Neural-network predictions for materials that may not exist (not simulated directly):

## orthorhombic Rb2PtSe2 (Immm), absolute temperature 300 K
ML-r2SCAN+rVV10 results
isotopically pure lattice thermal conductivity: 2.85 W/(m K)

## tetragonal CrAlPt6 (P4/mmm), neutral platinum vacancy defect (VPt), μ_Pt at the Pt-rich limit
ML-r²SCAN results
formation energy: 1.49 eV